# Approximate values from a learned model for real and hypothetical materials

When a Na₂Sc₂B₂TeO₁₀(010) slab [P2₁/c] is calculated with ML-r2SCAN, the ionization energy is 5.95 eV.
When H17C16SeN3O5 [P21/c] is calculated with ML-r2SCAN+rVV10, the predicted band gap is 2.39 eV.
When a CrSi₁₁O₂₅(10-1) slab [P1] is calculated with ML-r2SCAN, the surface energy is 1.35 J/m².
When amorphous Ta45Zr28Co27 oxide is calculated with ML-r2SCAN+rVV10 (remark: a learned potential made the glass), the density is 6.78 g/cm³.
We ran ML-r2SCAN on amorphous La42Si40Ta18 oxide (remark: a learned potential made the glass) and found that its formation energy is -3.30 eV/atom.
When the Cu(001)–PbWO₄(101) interface is calculated with ML-r2SCAN+rVV10 with HSE06 band edges, the electron barrier is 1.77 eV.
We ran ML-r2SCAN on HfTi₂BN₃ [P6₃/mmc] and found that its predicted band gap is 0.00 eV.
When the Pt₂Si/InGaP₂(110) metal-semiconductor junction is calculated with ML-r2SCAN, the interface energy is 0.71 J/m².
We ran ML-r2SCAN on V_Rh (q = 0) in Fe₃Sb₇As₃Rh [Pn-3] (Rh-rich) and found that its formation energy is 2.82 eV.
We ran ML-r2SCAN on V_Zr (q = 0) in ordered Zr₀.₇₅Hf₀.₂₅As [R-3m] (Zr-rich) and found that its formation energy is 1.53 eV.
When a C(0001) [P6₃/mmc] contact to AgCl(100) [Fm-3m] is calculated with ML-r2SCAN+rVV10 with HSE06 band edges (remark: this method failed a lab check), the electron barrier is 0.99 eV.
We ran ML-r2SCAN on amorphous SiO2/HfO2 with an oxide layer of B, at 3.6×10¹⁴ cations/cm² (remark: a learned potential made the glass; this method failed a lab check; the HfO2 is largely crystalline) and found that its threshold shift is -0.140 V.
When the a-Zr₀.₈Be₀.₂O₁.₈/4H-SiC interface is calculated with ML-r2SCAN with hybrid band edges (remark: a learned potential made the glass; this method failed a lab check), the electron barrier is 0.45 eV.
When At_S in Al₂S₃ [Pbcn] is calculated with ML-HSE06 (remark: further charges may be stable), the transition level above valence band (+1/0) is 3.22 eV.
We ran ML-r2SCAN+rVV10 on Si₀.₄₃₅C₀.₄₀₂N₀.₁₆₃:H glass (8 at.% H, density 1.949 g/cm³) (remark: a learned potential made the glass) and found that its formation energy is 0.05 eV/atom.
We ran ML-HSE06+SOC on the interface of Ge₀.₂₅Si₀.₇₅ with Si₀.₄₃₇₅Ge₀.₄₆₈₇₅Sn₀.₀₉₃₇₅ on Si(001) (remark: this method failed a lab check) and found that its hole barrier from the first layer into the second is -0.56 eV.